Estimates from a network trained on simulations for materials that may not exist (not first-principles results):

Crystal  Symmetry  Theory  Electron mass (along c) [m_e]
Zn2In2Se5  R3m  ML-r2SCAN+rVV10  0.111
CaCu2TiO4  P2/c, monoclinic  ML-r²SCAN  1.19